Surrogate-model predictions

compound; symmetry; system; method; result
SiC; -; S on Si moving with a neighbouring V_Si carrying total charge +2, 4H; estimated r2SCAN; rate-limiting migration barrier 5.71 eV
ZnS; -; Ti on the Zn site paired with a Zn vacancy carrying total charge 0, zinc-blende; estimated r2SCAN; migration barrier 1.51 eV
CdTe; F-43m; N hopping via vacancies, zinc-blende, on Te's site, paired with a vacancy of Te, charge 0; ML-predicted r2SCAN; kinetic barrier to long-range diffusion 1.76 eV
monoclinic ZrO2; -; interstitial Cr in the +2 charge state; ML-estimated HSE06; long-range migration barrier 2.69 eV
HfO2; -; +3 state of interstitial I, polar orthorhombic; ML-predicted r2SCAN; migration barrier 1.78 eV